formula, space group, case, theory, work function [eV]
Na3In3Sn5, P-43m, (310) surface, ML-r²SCAN+rVV10, 3.70
Cu8As, I4/mmm, (301) surface, ML-r²SCAN, 4.84
MnNi2PdN, "P4/mmm, No. 123", (203) surface, ML-r²SCAN, 4.54
CaMg3, "Pm-3m, No. 221", (111) surface, ML-r²SCAN, 3.39
La6Y4MgGa, "P-1, No. 2", (100) surface, ML-r²SCAN, 2.90
Sc3PbC, Pm-3m, (110) surface, ML-r²SCAN, 2.64
V2Mo2Al3, "P6_422, No. 181", (11-20) surface, ML-r²SCAN, 4.37
MgCrIr2, Cm, (001) surface, ML-r²SCAN, 3.69